# Neural-network predictions for materials that may not exist (not first-principles results)

ML-r²SCAN+U shifted to the HSE06 gap run on La2CrMnO6 (R-3) finished: index of refraction at 589 nm for light polarized perpendicular to the c-axis = 2.49
ML-r²SCAN+rVV10 shifted to the HSE06 gap run on BaCdTe₂ (I4̄2d) finished: index of refraction at 589 nm for light polarized perpendicular to the c-axis = 2.98
ML-r²SCAN shifted to the HSE06 gap run on YInP₂Se₈ (I4̄m2) finished: index of refraction at 589 nm for light polarized perpendicular to the c-axis = 2.83
ML-r²SCAN shifted to the HSE06 gap+SOC run on TlIrMgH₆ (P312) finished: index of refraction at 589 nm for light polarized perpendicular to the c-axis = 2.39
ML-r²SCAN+rVV10 shifted to the HSE06 gap run on VCuAg₂Te₄ (P4̄2m) finished: index of refraction at 589 nm for light polarized perpendicular to the c-axis = 3.68
ML-r²SCAN shifted to the HSE06 gap run on V₄SrNa₂O₁₂ (P4/nbm) finished: index of refraction at 589 nm for light polarized perpendicular to the c-axis = 1.95
ML-r²SCAN shifted to the HSE06 gap run on TlBSe₂ (I4̄2d) finished: index of refraction at 589 nm for light polarized perpendicular to the c-axis = 3.32
ML-r²SCAN shifted to the HSE06 gap run on EuIF (P4/nmm) finished: index of refraction at 589 nm for light polarized perpendicular to the c-axis = 1.99
ML-r²SCAN shifted to the HSE06 gap run on HgCuCsF₆ (P312) finished: index of refraction at 589 nm for light polarized perpendicular to the c-axis = 1.63
ML-r²SCAN+rVV10 shifted to the HSE06 gap run on NbHgNaSe₄ (I4̄) finished: index of refraction at 589 nm for light polarized perpendicular to the c-axis = 3.21
ML-r²SCAN shifted to the HSE06 gap+SOC run on Pb₇Cl₂F₁₂ (P6̄) finished: index of refraction at 589 nm for light polarized perpendicular to the c-axis = 2.00
ML-r²SCAN shifted to the HSE06 gap run on Mo₃HgS₆ (P6₃22) finished: index of refraction at 589 nm for light polarized perpendicular to the c-axis = 4.50
ML-r²SCAN shifted to the HSE06 gap+SOC run on Ca₂AgLiF₆ (R3̄) finished: index of refraction at 589 nm for light polarized perpendicular to the c-axis = 1.51
ML-r²SCAN shifted to the HSE06 gap run on SrBa₂C₂O₇ (I4/mmm) finished: index of refraction at 589 nm for light polarized perpendicular to the c-axis = 1.76
ML-r²SCAN shifted to the HSE06 gap run on AuCu₃S₂ (R32) finished: index of refraction at 589 nm for light polarized perpendicular to the c-axis = 3.08
ML-r²SCAN shifted to the HSE06 gap run on Ag₃CrRaS₄ (R3̄m) finished: index of refraction at 589 nm for light polarized perpendicular to the c-axis = 3.01
ML-r²SCAN+rVV10 shifted to the HSE06 gap run on ZrY₃K₃S₈ (P3̄) finished: index of refraction at 589 nm for light polarized perpendicular to the c-axis = 2.41
ML-r²SCAN+rVV10 shifted to the HSE06 gap run on PbCaS₃ (R3m) finished: index of refraction at 589 nm for light polarized perpendicular to the c-axis = 3.32
ML-r²SCAN shifted to the HSE06 gap run on AmLiNpO6 (P-31c) finished: index of refraction at 589 nm for light polarized perpendicular to the c-axis = 2.80
ML-r²SCAN shifted to the HSE06 gap run on Ba₇IrAl₆O₁₈ (R3̄) finished: index of refraction at 589 nm for light polarized perpendicular to the c-axis = 1.86
ML-r²SCAN shifted to the HSE06 gap run on Zr3MoN6 (R3) finished: index of refraction at 589 nm for light polarized perpendicular to the c-axis = 3.86
ML-r²SCAN+rVV10 shifted to the HSE06 gap run on CsIBrF (R3m) finished: index of refraction at 589 nm for light polarized perpendicular to the c-axis = 1.60
ML-r²SCAN shifted to the HSE06 gap run on Ga₂Sc₂Li₂O₇ (P3̄m1) finished: index of refraction at 589 nm for light polarized perpendicular to the c-axis = 1.88
ML-r²SCAN+rVV10 shifted to the HSE06 gap run on Si₇H₈MnO₇ (P3₂21) finished: index of refraction at 589 nm for light polarized perpendicular to the c-axis = 1.70